Values estimated by a neural network for possibly hypothetical materials:

According to ML-DFT-HSE06, a-Cd–Si–Se (22 at.% Cd, 5 at.% Si and 73 at.% Se) (remark: a learned potential made the glass) has a predicted E_gap (excl. tail states) of 2.01 eV.
At the ML-DFT-r2SCAN level, a-Ga-Mg-O-N (cation ratio Ga:Mg = 84:16, N/(N+O) = 0.18) (remark: a learned potential made the glass) shows a predicted band gap E_g including band-tail states of 2.56 eV.
At the ML-DFT-HSE06 level, a-Ga–Ge–S (16 at.% Ga, 5 at.% Ge and 79 at.% S) (remark: a learned potential made the glass) shows a predicted E_gap (excl. tail states) of 2.43 eV.
According to ML-r²SCAN+D3, amorphous As30Sb12Ga4Se34S20 (remark: a learned potential made the glass) has a predicted E_gap (excl. tail states) of 1.66 eV.
According to ML-r²SCAN+D3, amorphous As24Ge23S53 (remark: a learned potential made the glass) has a predicted E_gap (excl. tail states) of 1.96 eV.
At the ML-DFT-r2SCAN level, a-Si-Sc-Ta-O-N (cation ratio Si:Sc:Ta = 64:25:11, N/(N+O) = 0.1) (remark: a learned potential made the glass) shows a predicted band gap E_g including band-tail states of 3.49 eV.
At the ML-DFT-HSE06 level, a-As–Se–S (26 at.% As, 52 at.% Se and 22 at.% S) (remark: a learned potential made the glass) shows a predicted E_gap (excl. tail states) of 2.31 eV.
According to ML-DFT-r2SCAN, a-Si-Al-O-N (cation ratio Si:Al = 60:40, N/(N+O) = 0.39) (remark: a learned potential made the glass) has a predicted band gap E_g including band-tail states of 3.53 eV.
According to ML-DFT-r2SCAN, amorphous Sc55Ti29Si16 oxide (remark: a learned potential made the glass) has a predicted band gap E_g including band-tail states of 3.30 eV.
According to ML-r²SCAN+D3, amorphous Sb54Ge3Se43 (remark: a learned potential made the glass) has a predicted E_gap (excl. tail states) of 1.14 eV.
At the ML-DFT-HSE06 level, a-Ge–As–S (4 at.% Ge, 6 at.% As and 90 at.% S) (remark: a learned potential made the glass) shows a predicted E_gap (excl. tail states) of 3.19 eV.
According to ML-DFT-HSE06, a-Ge–As–Te–S (29 at.% Ge, 6 at.% As, 28 at.% Te and 37 at.% S) (remark: a learned potential made the glass) has a predicted E_gap (excl. tail states) of 1.84 eV.